Surrogate-model predictions

ML-estimated r2SCAN+rVV10 gives the TiAl-terminated antiperovskite-type Ti3AlN(001)/CuAu(101) interface (remark: this method has passed no lab check, and failed one on pairs that react) a work of separation of 2.97 J/m².

ML-estimated r2SCAN+rVV10 predicts that R-3m Bi(0001) on Pm-3m CsCl(110) (remark: this method failed a lab check: work of separation) has a work of separation of 0.24 J/m².

ML-estimated r2SCAN+rVV10 gives Fm-3m Co2FeAl(100) on Fm-3m NaBr(100) (remark: this method failed a lab check: work of separation) a work of separation of 0.7 J/m².

ML-estimated r2SCAN+rVV10 gives cubic RhSi(110) deposited on cubic Ca3BiN(110) (remark: this method failed a lab check: work of separation) a work of separation of 2.05 J/m².

ML-estimated r2SCAN+rVV10 gives tetragonal FePt(001) deposited on hexagonal MoN(10-10) a work of separation of 4.09 J/m².

ML-estimated r2SCAN+rVV10 predicts that C15 ScNi2(111) deposited on SiO2(101) (I-42d) (remark: this method failed a lab check: work of separation) has a work of separation of 3.27 J/m².

ML-estimated r2SCAN+rVV10 gives I4/mmm TiAl3(112) on P63/mmc C(0001) a work of separation of 0.33 J/m².

ML-estimated r2SCAN+rVV10 predicts that C15 HfMo2(110) deposited on pyrochlore La2Zr2O7(110) (remark: this method failed a lab check: work of separation) has a work of separation of 1.49 J/m².

ML-estimated r2SCAN+rVV10 predicts that orthorhombic PtGe(001) deposited on cubic HfN(100) has a work of separation of 2.11 J/m².

ML-estimated r2SCAN+rVV10 predicts that P213 CoSi(111) on R-3m NaScO2(0001) (remark: this method failed a lab check: work of separation) has a work of separation of 0.92 J/m².

ML-estimated r2SCAN+rVV10 gives orthorhombic Cu2GeTe3(101) deposited on cubic ZrO2(111) (remark: this method failed a lab check: work of separation) a work of separation of 0.66 J/m².

ML-estimated r2SCAN+rVV10 gives hcp Os(10-11) deposited on rhombohedral Ga2O3(01-12) (remark: this method failed a lab check: work of separation) a work of separation of 2.17 J/m².

ML-estimated r2SCAN+rVV10 gives tetragonal VNi3(112) deposited on hexagonal WS2(0001) (remark: this method failed a lab check: work of separation) a work of separation of 1.1 J/m².

ML-estimated r2SCAN+rVV10 predicts that the orthorhombic perovskite-type LaInO3(100)/Rh(111) interface (remark: this method failed a lab check: a work of adhesion's change between two substrates) has a work of separation of 1.87 J/m².

ML-estimated r2SCAN+rVV10 gives rutile IrO2(100) deposited on half-Heusler ZrCoBi(110) (remark: this method failed a lab check: work of separation) a work of separation of 4.02 J/m².

ML-estimated r2SCAN+rVV10 predicts that hexagonal WN(0001) deposited on orthorhombic BaAg2(112) has a work of separation of 2.75 J/m².

ML-estimated r2SCAN+rVV10 gives Pm-3m NdCd(111) on Pm-3m MgAu(100) a work of separation of 2.24 J/m².

ML-estimated r2SCAN+rVV10 gives γ′-Cu3Al(021) deposited on Td-WTe2(001) a work of separation of 0.79 J/m².

ML-estimated r2SCAN+rVV10 predicts that cubic LaPd3(111) deposited on trigonal TiSe2(0001) has a work of separation of 1.65 J/m².

ML-estimated r2SCAN+rVV10 gives orthorhombic SrSnO3(001) deposited on cubic SrCl2(110) a work of separation of 0.69 J/m².

ML-estimated r2SCAN+rVV10 gives the ζ-Fe2N-type W2C(111)/La(111) interface (remark: this method has passed no lab check, and failed one on pairs that react) a work of separation of 3.03 J/m².

ML-estimated r2SCAN+rVV10 gives fluorite-type PtIn2(110) deposited on orthorhombic Ti3B4(001) a work of separation of 2.4 J/m².

ML-estimated r2SCAN+rVV10 gives hexagonal NbN(10-11) deposited on trigonal Er2O2Se(01-11) (remark: this method failed a lab check: work of separation) a work of separation of 2.25 J/m².

ML-estimated r2SCAN+rVV10 predicts that the CuAl2-type Ta2Si(101)/Li(110) interface (remark: this method has passed no lab check, and failed one on pairs that react) has a work of separation of 2 J/m².